Crystal, Space group, Method, Result
Ba2MgC6O6N6, R-3, ML-r2SCAN, hole effective mass mh* 8 m_0
monolayer WSi2N4 on Ru(10-10), -, ML-r2SCAN+rVV10, unrelaxed work of separation W_sep 0.6 J/m^2
LiRh4Al3, I4/mmm, ML-r2SCAN, plasma energy 6.1 eV
Bi2GdRhO6, P-1, ML-HSE06, predicted energy gap 2.4 eV